Surrogate-model predictions

compound & method & remark & work of separation per unit area [J/m^2] \\
\hline
Dy (0001)/Mg₂PN₃ (100) & ML-estimated r2SCAN+rVV10 & this method failed a lab check: work of separation & 1.78 \\
Ni₃Sn₄ (100)/Ni₃B (001) & ML-estimated r2SCAN+rVV10 & - & 4.07 \\